Note: every value here is a machine-learned estimate of the named method's result; none was calculated or measured. Some random noise has been added.

ML-predicted r2SCAN interfacial segregation energy (energy at the preferred interface site, taking the semiconductor interior as zero) for interstitial Cu at the ZrMo2/SiGe(110) interface (remark: an idealized interface): about -2.6 eV.
For an interface between Cr and SiGe(110) containing the Pd_i defect (remark: an idealized interface), the interfacial segregation energy (energy at the preferred interface site, taking the semiconductor interior as zero) at the ML-predicted r2SCAN level of theory is -2.1 eV.
The ML-predicted r2SCAN data give the best-site segregation energy (interface minus semiconductor interior) for the amorphous Ga2O3/Ge(001) heterointerface hosting Bi substituting for Ge (remark: an idealized interface; a learned potential made the glass) as -0.8 eV.
For a system consisting of an interface between W and Si(111) containing interstitial S (remark: an idealized interface), the ML-predicted r2SCAN dopant segregation energy (positive if the dopant prefers the semiconductor interior to every interface site) is -2.2 eV.
Question: For the Ca5Si3/Ge(111) heterointerface hosting the P_Ge substitutional defect (remark: an idealized interface), what is the dopant segregation energy in ML-predicted r2SCAN? Answer: -1.23 eV.
The interface segregation energy for Te on a host lattice site at the junction of amorphous Dy0.9Si0.1O1.55 and SiGe(001) (remark: an idealized interface; a learned potential made the glass), according to ML-predicted r2SCAN, is -1.1 eV.
In the case of the ScSi/SiGe(001) heterointerface hosting Se substituting for Si (remark: an idealized interface), the interface segregation energy from ML-predicted r2SCAN is -3.1 eV.
For the interfacial segregation energy of an extra Fe atom between lattice sites at the interface of NbIr3 (relaxed from COD 1538111) on Ge(110) (remark: an idealized interface), ML-predicted r2SCAN yields -2.1 eV.
Note that the ML-predicted r2SCAN segregation energy (negative when the best interface site is more stable than a site inside the semiconductor) for one N atom in an interstitial position at the interface of TiB2 (AlB2 type) on Si(111) (remark: an idealized interface) is -2.1 eV.
ML-predicted r2SCAN | the N interstitial at the boundary between Si(001) and a film of TaS2 (remark: an idealized interface) | dopant segregation energy | about -0.5 eV
Estimated segregation energy (dopant energy at the best interface site minus that inside the semiconductor) for amorphous Zr0.6Tm0.4O1.54N0.17 on Si(001) with the Ni_i defect at the interface (remark: an idealized interface; a learned potential made the glass) (ML-predicted r2SCAN): -1.81 eV.
For an extra Fe atom between lattice sites placed at the TiIr-on-Si(001) interface (remark: an idealized interface), we find the ML-predicted r2SCAN bulk-to-interface transfer energy (dopant energy at the best interface site minus that in the semiconductor) to be -2.25 eV.
The ML-predicted r2SCAN number for the solute segregation energy (energy with the dopant at its preferred interface site less that with it in the semiconductor) of interstitial Cu at the interface that Si(110) forms with Sr5Ge3 (remark: an idealized interface) is about -1.2 eV.
The ML-predicted r2SCAN prediction for the best-site segregation energy (interface minus semiconductor interior) of a single Ga atom replacing Si placed at the Ni3Ge (Cu3Au type)-on-Si(111) interface (remark: an idealized interface) is about -0.3 eV.
Using ML-predicted r2SCAN, we find that the bulk-to-interface segregation energy for Be at a site normally held by Si at the interface that Si(110) forms with HfZn2 (relaxed from COD 7221109) (remark: an idealized interface) is -1.9 eV.
The dopant segregation energy (best interface site relative to the semiconductor interior, negative if the interface is preferred) that ML-predicted r2SCAN assigns to a substitutional B atom at the buried interface of SrSi (relaxed from COD 1538529)-covered Si(110) (remark: an idealized interface) is -0.5 eV.
In this work, the segregation energy per dopant atom for Pt2Si on Si(111) with interstitial Mo at the interface (remark: an idealized interface) at the ML-predicted r2SCAN level is about -2.2 eV.
The segregation energy (dopant energy at the best interface site minus that inside the semiconductor) that ML-predicted r2SCAN assigns to the WGe2/Si(111) interface with a substitutional Bi atom (remark: an idealized interface) is -1.2 eV.
